Properties predicted by machine learning for real and hypothetical materials (not calculations)

When Y3Ni2PtZn3 in No. 189 is calculated with ML-r2SCAN, the TD is 256 K.

When S2Zn2Sn in No. 65 is calculated with ML-r2SCAN, the TD is 263 K.

When LiBa2NH2 in No. 62 is calculated with ML-r2SCAN, the TD is 231 K.

When Mn6VP8Ir2S6 in C222 is calculated with ML-r2SCAN, the TD is 455 K.

When ScTiV2 in No. 11 is calculated with ML-r2SCAN, the TD is 374 K.

When Sr4B8IrPd2Rh7 in P4/nmm is calculated with ML-r2SCAN, the TD is 405 K.

When FPd2Rh in No. 59 is calculated with ML-r2SCAN, the TD is 260 K.

When Ba4CaTa3In4Pd3 in No. 187 is calculated with ML-r2SCAN, the TD is 159 K.

We ran ML-r2SCAN on CuRh5Ag4 in P4/mmm and found that its TD is 315 K.

When Ca2MgAl3 in P4/mmm is calculated with ML-r2SCAN, the TD is 436 K.

We ran ML-r2SCAN on RhCu7 in Fm-3m and found that its TD is 356 K.

When Sr3CaAl3Ir2Au in No. 166 is calculated with ML-r2SCAN, the TD is 191 K.

When V2Si3Ni4Ag2W12 in No. 123 is calculated with ML-r2SCAN, the TD is 384 K.

We ran ML-r2SCAN+rVV10 on Ag2Sn2Te3 in No. 14 and found that its TD is 138 K.

We ran ML-r2SCAN on Ge9Zn4O3 in No. 194 and found that its TD is 370 K.

We ran ML-r2SCAN on La2YGe2 in No. 127 and found that its TD is 284 K.

We ran ML-r2SCAN on Cu2PdAs2 in No. 186 and found that its TD is 213 K.

When β-zirconium nitride bromide is calculated with ML-r2SCAN, the TD is 278 K.

We ran ML-r2SCAN on Y2GaPdPt in No. 65 and found that its TD is 236 K.

We ran ML-r2SCAN+U on CaNiO3 in No. 148 and found that its TD is 529 K.

We ran ML-r2SCAN+rVV10 on CaZr6Se6 in No. 174 and found that its TD is 362 K.

When BaZrAs2 in No. 166 is calculated with ML-r2SCAN, the TD is 296 K.

When ZrOsB4 in No. 65 is calculated with ML-r2SCAN, the TD is 709 K.

We ran ML-r2SCAN on Zr5BAs3 in No. 193 and found that its TD is 457 K.

When ThRh2B2C in I4/mmm is calculated with ML-r2SCAN, the TD is 386 K.

When BaIr2Al2 in No. 29 is calculated with ML-r2SCAN, the TD is 239 K.

When Ac4P2O4S5 in No. 1 is calculated with ML-r2SCAN, the TD is 243 K.

When Ca5Ni2P in No. 140 is calculated with ML-r2SCAN, the TD is 306 K.

When CuInO(AsO4) in No. 13 is calculated with ML-r2SCAN+rVV10, the TD is 396 K.

We ran ML-r2SCAN+U on Ca3MgTi4Cr8O24 in No. 146 and found that its TD is 701 K.

We ran ML-r2SCAN on V6NiRh in No. 200 and found that its TD is 534 K.

When WRh3Zn2 in No. 123 is calculated with ML-r2SCAN, the TD is 388 K.